# Properties predicted by machine learning for real and hypothetical materials

ML-RPBE gives a (101)-oriented InPtGa surface [Pnma] a hydrogen adsorption energy calculated with the RPBE functional of 0.08 eV.
ML-DFT-r2SCAN predicts that Ni$_{2}$LuAu$_{3}$ [Imm2] has a compression modulus of 149 GPa.
ML-r2SCAN+rVV10 predicts that amorphous La70Si14Zr9Al7 oxide (remark: a learned potential made the glass) has a Young's modulus of 85 GPa.
ML-r2SCAN+rVV10 with HSE06 band edges gives CaZn$_{2}$P$_{2}$ (0001) (P-3m1) grown on Rb$_{2}$PtS$_{2}$ (011) (Immm) a VBM of CaZn$_{2}$P$_{2}$ relative to Rb$_{2}$PtS$_{2}$ of 0.60 eV.
ML-r2SCAN+rVV10 with HSE06 band edges predicts that monolayer ZrSe3 on ZrC(100) (remark: this method failed a lab check) has an n-type barrier height of 0.40 eV.
ML-r2SCAN+U predicts that KLuMo$_{3}$O$_{8}$ [P6$_{3}$mc] has a formation energy from the elements of -2.38 eV atom⁻¹.
ML-RPBE gives a (111)-oriented Rh$_{7}$Pt surface [Fm-3m] a hydrogen adsorption energy calculated with the RPBE functional of -0.46 eV.
ML-r2SCAN+rVV10 with HSE06 band edges gives a CuAu (101) coating on GeO$_{2}$ (100) (rutile structure) an n-type barrier height of -0.24 eV.
ML-r2SCAN+rVV10 predicts that Ta$_{2}$O$_{5}$-SiO$_{2}$-ZrO$_{2}$ glass (molar ratio 41.8:46.8:11.3) (remark: a learned potential made the glass) has a formation energy per atom of -3.04 eV atom⁻¹.
ML-DFT-r2SCAN predicts that Ba24GeSi7O40 [I-4m2] (at 300 K) has a κ$_{L}$ (isotopically pure) of 0.79 W/mK.
ML-DFT-r2SCAN gives Li$_{2}$Mg$_{2}$Si$_{3}$SnSeO$_{14}$ [P2$_{1}$] a m$_{h}$* of 8.5 m_0.
ML-DFT-r2SCAN predicts that a (111)-oriented Pd$_{19}$Tl$_{5}$ surface [P4/mmm] has a surface energy σ of 1.32 J/m².